Crystal, Functional, Remark, Volumetric mass density [g/cm³]
glassy MoFe (atomic ratio Mo:Fe = 61:39), ML-DFT-r2SCAN, a learned potential made the glass, 9.33
"Sn–Ga–P–O glass (14.6 at.% Sn, 11.2 at.% Ga, 8.1 at.% P and 66.2 at.% O)", ML-r²SCAN+rVV10, a learned potential made the glass, 5.04
"Te–Hf–O glass (18.7 at.% Te, 14.7 at.% Hf and 66.7 at.% O)", ML-r²SCAN+rVV10, a learned potential made the glass, 6.73
amorphous Sb84Si16 oxide, ML-r²SCAN+rVV10, a learned potential made the glass, 5.17
amorphous Al85Ni15 oxide, ML-r²SCAN+rVV10, a learned potential made the glass, 3.43
glassy FeCoLa (atomic ratio Fe:Co:La = 68:25:7), ML-DFT-r2SCAN, a learned potential made the glass, 7.64
"Zr–P–Al–O glass (17 at.% Zr, 8 at.% P, 8.3 at.% Al and 66.6 at.% O)", ML-r²SCAN+rVV10, a learned potential made the glass, 4.13
glassy TiNbSn (atomic ratio Ti:Nb:Sn = 77:14:9), ML-DFT-r2SCAN, a learned potential made the glass, 5.47